Machine-learning estimates, not calculations

{"compound": "monoclinic hafnium dioxide", "space_group": "P21/c", "system": "copper–tantalum complex (Cu_{i}–Ta_{Hf})", "method": "ML-estimated HSE06", "binding energy (positive if they attract) (Ta_Hf(+1) + Cu_i(+1) → Ta_Hf–Cu_i(+2)) [eV]": -0.05}
{"compound": "4H-silicon carbide", "system": "sulfur–bismuth complex (S_{C}–Bi_{C})", "method": "ML-predicted HSE06", "binding energy (positive if they attract) (between neutral defects) [eV]": 0.84}